Estimates for ideal, clean interfaces

According to ML-estimated r2SCAN+rVV10, a film of Ru (10-11) [P6₃/mmc] on GaSb (110) [F-43m] (remark: this method failed a lab check: work of separation) has a work of separation W_sep of 2.78 J/m^2.